These calculated values have been blurred a little, so none is exact

approximate HSE06 predicts that one C atom in place of a host O atom as a nearest neighbour of a single F atom replacing O in polar orthorhombic HfO2 has an energy lowering upon pairing, C_O(-2) + F_O(-1) → C_O–F_O(-3) of 0.35 eV.